According to ML-HSE, BaSrMo2As2O12 in P312 has a high-frequency dielectric constant of 3.7.